ML estimates for materials that may not exist

[an ML model of a learned potential] amorphous Si₀.₇₇Mg₀.₂₃O₁.₅₄₁N₀.₁₅₂: density = 2.4 g/cm³
[an ML model of a learned potential] amorphous 75.8SrO–9.9Al₂O₃–14.3SiO₂ (mol%): density = 4.0 g/cm³
[an ML model of a learned potential] amorphous 43.7La₂O₃–15.1Al₂O₃–22.2SiO₂–19TiO₂ (mol%): density = 5.0 g/cm³
[an ML model of a learned potential] amorphous Ga₁₈Sb₆Te₇₆: density = 5.6 g/cm³
[an ML model of a learned potential] amorphous Ge18Si23Te59: density = 4.6 g/cm³
[an ML model of a learned potential] amorphous Al₀.₅₃Si₀.₃₂Y₀.₁₅O₀.₉₉₂N₀.₄₄₆: density = 3.3 g/cm³
[an ML model of a learned potential] amorphous Ge₃₅As₁₀Si₅Se₄₄S₆: density = 4.3 g/cm³
[an ML model of a learned potential] amorphous 88.3SiO₂–8.4Al₂O₃–3.4La₂O₃ (mol%): density = 2.5 g/cm³
[an ML model of a learned potential] amorphous Al62Si31Ti7 oxide: density = 2.7 g/cm³
[an ML model of a learned potential] amorphous 42.9Y₂O₃–42.9SiO₂–14.3MgO (mol%): density = 4.3 g/cm³
[an ML model of a learned potential] amorphous 32.1Y₂O₃–29.2La₂O₃–27.4Al₂O₃–11.3SiO₂ (mol%): density = 4.8 g/cm³
[an ML model of a learned potential] amorphous 55.1TiO₂–19.8Al₂O₃–25.1SiO₂ (mol%): density = 3.3 g/cm³
[an ML model of a learned potential] amorphous Se68Al22Y10 oxide: density = 3.6 g/cm³
[an ML model of a learned potential] amorphous Si₀.₇₇Al₀.₂Sc₀.₀₃O₁.₀₄₃N₀.₅₆₁: density = 2.7 g/cm³
[an ML model of a learned potential] amorphous As₃₁Ge₂₂Te₃₉Se₈: density = 5.0 g/cm³
[an ML model of a learned potential] amorphous Ta₂₀As₁₅Te₆₅: density = 5.6 g/cm³
[an ML model of a learned potential] amorphous Mg67La25Se8 oxide: density = 4.3 g/cm³
[an ML model of a learned potential] amorphous As46Se41S13: density = 4.0 g/cm³
[an ML model of a learned potential] amorphous Te₂₆Ge₁₂S₆₂: density = 3.4 g/cm³
[an ML model of a learned potential] amorphous 53.3MgO–44.1SiO₂–2.6Al₂O₃ (mol%): density = 2.7 g/cm³
[an ML model of a learned potential] amorphous Ge₁₁Si₁₂Se₇₇: density = 3.6 g/cm³
[an ML model of a learned potential] amorphous Ga88Mg12 oxide: density = 4.1 g/cm³
[an ML model of a learned potential] amorphous Se₄₂Te₃₉Sb₁₉: density = 5.4 g/cm³
[an ML model of a learned potential] amorphous 69SiO₂–31MgO (mol%): density = 2.4 g/cm³